* Ca3Ni7Cu2 (R-3m): ML-r²SCAN density of states at the Fermi level 0.70 per eV per atom
* PdPTe (P213): ML-r²SCAN density of states at the Fermi level 0.51 per eV per atom
* Ca3NiBa4 (Pmm2): ML-r²SCAN density of states at the Fermi level 0.8 per eV per atom
* La6P3AlS2 (P-6m2): ML-r²SCAN+rVV10 density of states at the Fermi level 0.39 per eV per atom
* SrLa2Ga (R-3m): ML-r²SCAN density of states at the Fermi level 0.9 per eV per atom
* Ta5W4Mo (P4/mmm): ML-r²SCAN density of states at the Fermi level 0.71 per eV per atom
* Nb3V2Sc4C3 (C2/c): ML-r²SCAN density of states at the Fermi level 0.7 per eV per atom
* Mo6CrTi5 (Immm): ML-r²SCAN density of states at the Fermi level 1.1 per eV per atom
* Ga2ZnMn3 (P4/mmm): ML-r²SCAN density of states at the Fermi level 0.41 per eV per atom
* V3Ba (Pm-3m): ML-r²SCAN density of states at the Fermi level 0.8 per eV per atom
* CeCr5Si2MoIr2 (P3m1): ML-r²SCAN density of states at the Fermi level 0.53 per eV per atom
* MgAu2Ge (P63/mmc): ML-r²SCAN density of states at the Fermi level 0.29 per eV per atom